Task: estimate the ML-r2SCAN+rVV10 and r2SCAN result for ordered BaLiAs₀.₅P₀.₅ in P-6m2, #187.
Answer: largest thickness-shear coupling k² 0.5 %

Q: What does ML-r2SCAN+rVV10 give for RuAl(110) on W-ended W2B(001) (CuAl2 structure)?
A: The interfacial distance is 2.24 Å.

Q: What does ML-HSE give for Ba₃CuIrO₆ in R-3c, #167?
A: The reflectance R (hν < E_g) is 0.143.

Task: estimate the ML-r²SCAN result for Tb₃MgCu in Cmcm, #63.
Answer: ρλ product along the best axis 19.2 ×10⁻¹⁶ Ω m²

Q: What does ML-r²SCAN give for Na3Li3Fe2N4 in Ibam?
A: The asymptotic Curie temperature is -2096 K.

Q: What does ML-r²SCAN give for Ga₇ScSb₈ in F-43m, #216?
A: The largest energy harvesting figure of merit e_31,f²/ε is 0.19 GPa.

Task: estimate the ML-r2SCAN+rVV10 result for C₂₈H₂₂P₂O₁₈Sm₂ in P-1, #2.
Answer: single-crystal elastic constant C33 46 GPa

Task: estimate the ML-DD-r2SCANH with spin-orbit coupling result for Fr₃GaSe₃ in P2₁/c, #14.
Answer: excess of the smallest direct bandgap over the fundamental bandgap at the DD-r2SCANH level 0.021 eV

Task: estimate the ML-r²SCAN result for LiPr2Zn16 in R3m.
Answer: reflectance at the local minimum of the reflection spectrum 58.6 %

Task: estimate the ML-r2SCAN+rVV10 result for a-Si₀.₇₁B₀.₂Zr₀.₀₉O₁.₃₈₂N₀.₃₄₅ (remark: a learned potential made the glass).
Answer: avg. CN of cations 3.89

Task: estimate the ML-r²SCAN result for V₄SiSe₄S₄ in F-43m, #216.
Answer: formation energy E_f calculated with spin–orbit coupling (SOC) -1.01 eV atom⁻¹

Task: estimate the ML-r2SCAN+rVV10 result for Y₄Si₃ in I-43d, #220.
Answer: total magnetic moment per atom 0.000 μB/atom